Estimated by a model fitted to DFT

cubic cerium dioxide, Ga–Si defect pair (Ga_Ce–Si_Ce) by surrogate HSE06 (remark: shallow levels aren't counted) → transition level above valence band (+1/0) 0.84 eV